# Surrogate-model predictions for real and hypothetical materials

crystal, symmetry, system, theory, remark, result
monoclinic Sr2HgO2Cl2, C2/m, temperature: 300 K, ML-r2SCAN+rVV10, -, isotopically pure lattice thermal conductivity 2.48 W/(m K)
triclinic C28H32N2O4S4(01-1), P-1, from the bulk band edges, ML-r2SCAN+rVV10, -, ionization energy 4.79 eV
Ba8ZnBi4SbAs, P-1, at 300 K, ML-r2SCAN+rVV10, -, isotopically pure lattice thermal conductivity 0.64 W/(m K)
Cs2CaSe2, P21/c, -, ML-DFT (r2SCAN), -, electronic permittivity by r2SCAN 3.52
rhombohedral CaAcY2Nb2B12, R3m, -, ML-DFT (r2SCAN), -, phonon-limited resistivity at 300 K 21.5 μΩ cm
a-La0.6Al0.4O1.5/InSb, -, -, ML-r2SCAN with hybrid band edges, a learned potential made the glass; this method failed a lab check, electron barrier 3.38 eV
P-4m2 InGaP2(001) [zincblende (100)] on Im-3m K(100), -, -, ML-r2SCAN+rVV10, this method failed a lab check, work of separation 1.00 J/m²
rhombohedral CuSiO3, R-3, -, ML-r2SCAN and HSE06, -, electronic permittivity 2.66
trigonal Mg2ZnN(10-10), P-3m1, -, ML-DFT (r2SCAN), -, surface energy 0.89 J/m²
orthorhombic HgOsCl6, Pnma, -, ML-r2SCAN+rVV10, -, formation energy -0.70 eV per atom
tetragonal NaPt2Zn4, P4_2/mnm, -, ML-DFT (r2SCAN), -, plasma frequency 5.91 eV
orthorhombic Al3IrGa4, Pmmm, -, ML-DFT (r2SCAN), -, predicted band gap 0.00 eV
Pmc21 ScAlN2(010) [wurtzite (10-10)] on P63mc CdS(11-20), -, -, ML-r2SCAN+rVV10 with HSE06 band edges, -, valence offset (film less substrate) 0.12 eV
Pnma Ni2Ge(101) on Pm-3m PbTiO3(110), -, -, ML-r2SCAN+rVV10 with HSE06 band edges, this method failed a lab check, electron barrier 0.37 eV
a-GaLuO3/GaN, -, -, ML-r2SCAN with hybrid band edges, a learned potential made the glass; this method failed a lab check, electron barrier 0.92 eV
Sr(111) on BaF2(110) (fluorite structure), -, -, ML-r2SCAN+rVV10, this method failed a lab check, work of separation 0.53 J/m²
monoclinic CaGeTe2, Pm, F substituting for Te (FTe), ML-hybrid DFT (HSE06), further charges may be stable, transition level above valence band (+1/0) 0.92 eV
orthorhombic YNi2GeN, Cmcm, -, ML-DFT (r2SCAN), -, formation energy -0.82 eV per atom
"β-Al0.5In0.25Ga1.25O3/β-(AlxIn1−x)2O3 (x = 0.75) heterojunction, (010) orientation, at the in-plane lattice constant of β-Al0.25Ga1.75O3", -, -, an ML model of a dielectric-dependent hybrid with spin–orbit coupling, this method failed a lab check, hole barrier from the first layer into the second 0.34 eV
tetragonal Ca2Al4Sn5I22O2, I4/mmm, -, ML-hybrid DFT (HSE06), -, electronic permittivity 4.66
orthorhombic Ag3Sb, Pmmn, -, ML-DFT (r2SCAN), without LO-TO splitting, highest zone-center phonon 139 cm⁻¹
Ti3Al2SiB4, P-6m2, (10-10) surface, ML-DFT (r2SCAN), -, surface energy 2.10 J/m²
Ba4MnTi3(BO3)8, R-3c, -, ML-r2SCAN+rVV10, -, hole mass 3.12 m_e
amorphous Mg0.9Ta0.1O0.7N0.3 on InGaAs2, -, -, ML-r2SCAN with hybrid band edges, a learned potential made the glass; this method failed a lab check, electron barrier 1.86 eV